Crystal & Symmetry & Case & Functional & Remark & Result \\
\hline
ordered KSn0.25Ge1.75As3 & C2/c, No. 15 & temperature: 300 & ML-r²SCAN & - & r2SCAN-BTE orientationally averaged lattice thermal conductivity at 300 K in the isotopically pure limit 0.77 W m-1 K-1 \\
R-3m CdCN2(01-12) on Cmc21 Sr2Nb2O7(010) & - & - & ML-r2SCAN+rVV10 with HSE06 band edges & - & valence band offset (CdCN2 relative to Sr2Nb2O7) 2.24 eV \\
non-crystalline Lu0.54Zr0.46O1.73 & - & - & ML-r2SCAN with HSE06's shift & a learned potential made the glass; this method failed a lab check & predicted optical band gap Eg from the Tauc plot 5.23 eV \\
amorphous Hf64La30Ti6 oxide & - & - & ML-r2SCAN+rVV10 & a learned potential made the glass & formation energy E_f -3.75 eV atom⁻¹ \\
CsRbGeSe2S & C2/m, No. 12 & - & ML-r2SCAN+rVV10 & - & predicted VBM–CBM gap 2.24 eV \\
non-crystalline Ge0.2Te0.35Se0.45 & - & - & ML-r²SCAN & a learned potential made the glass & ε(0) 14.1 \\
La2GeO2Se2 & P-1, No. 2 & at 300 K & ML-r²SCAN & - & isotopically pure κph 2.24 W m-1 K-1 \\
intermetallic Nb2FePt3 & P6_3/mmc, No. 194 & V_Fe⁰, Fe-rich & ML-r²SCAN & - & defect formation energy 1.55 eV \\